Estimates, from a fitted model

For each compound: ML-estimated volume per atom [Å^3]; ML-estimated highest phonon frequency [THz]
CdCl$_4$H$_2$K$_2$O = 21.3, 48.4
Be$_{1.25}$Zn$_{0.75}$SiO$_4$ = 9.59, 32.6
Li$_2$In$_3$GeBiSe$_9$ = 26.3, 10.4
BaGeO2 = 18.63, 18.8
Mo$_5$W$_{3.84}$N$_{0.16}$ [I4/mmm, no. 139] = 15.46, 9.28
La$_2$Mo$_3$O$_{11.94}$S$_{0.06}$ = 15.29, 28.2
H₄ZnB₆S₂ = 12.43, 86.3
K$_4$Bi$_3$Se$_9$ = 30.8, 6.35
Na$_2$MgGe = 24.9, 7.93
LaNO4 = 13.12, 40.9
HgH6W2ClIN = 15.40, 69.0
Gd8B7Br7 = 20.9, 17.9
ErCuP2 = 16.69, 9.85
H$_7$Si$_3$ON$_2$ = 12.26, 79.0
K$_3$Zr$_{0.95}$Hf$_{0.05}$H$_2$SO$_5$F$_5$ = 14.45, 58.3
KBiSiSe$_4$ = 29.0, 13.5
KRu$_2$P$_3$O$_{12}$ = 13.07, 35.3
La2B2Ti3O12 = 11.56, 39.7
Al$_2$Te$_2$MoO$_{10}$ = 12.72, 29.4
NdH2FO2 = 10.61, 82.9
MgH6Cl2O3 = 11.73, 97.8
DyYO3 = 14.35, 18.6
EuSI$_3$O$_2$ = 28.8, 25.0
Cu$_3$MoNd$_4$O$_{12}$ = 13.26, 22.1